Formula	Space group	Case	Functional	Remark	Result
Al1 H12 La2 Sc1	R-3m	-	ML-r²SCAN shifted to the HSE06 gap	-	ideal PCE at 0.5 μm absorber thickness (direct transitions only) 2.2 %
WMoS4	Amm2	Nd on Mo's site	ML-HSE06	further charges may be stable; 4f levels left out	(0/-1) defect level below the bottom of the conduction band 1.43 eV
Bi1 Cu2 F8 K1	Pc	-	ML-r2SCAN	-	cohesive energy with SOC 3.70 eV/atom
R-3c In5Cl9(10-11) on I4/mmm Ba2ZrS4(001)	-	-	ML-r²SCAN+rVV10 with HSE06 band edges	-	ΔEc (In5Cl9 relative to Ba2ZrS4) 1.01 eV
In3 Li1 Se4	Cmmm	-	ML-r²SCAN+rVV10	-	ε1 at 633 nm 5.3
CaBa2Ga2N4	Cm	-	ML-r2SCAN	-	transverse acoustic velocity 2.59 km s⁻¹
Ni3 Pt1 Si2	P4mm	-	ML-r2SCAN	-	absorptive part ε2 of the complex permittivity for 633 nm light 21.4
a-(SiO2)0.693(B2O3)0.163(Na2O)0.144	-	-	ML-r²SCAN+rVV10	a learned potential made the glass	⟨CN_cation⟩ 4.02